Machine-learning estimates, not calculations

compound; functional; work of separation [J/m²]
cubic NiAl (110) grown on cubic HfRu (100); estimated r²SCAN+rVV10; 4.07
enargite-type Cu3PSe4 (010) grown on rhombohedral KLaS2 (0001); estimated r²SCAN+rVV10; 0.29
P21/c Pt5Se4(001) on I4/mcm Hf2Si(211); estimated r²SCAN+rVV10; 2.63
I41/amd YSi2(001) on Pm-3m Fe4N(110); estimated r²SCAN+rVV10; 3.73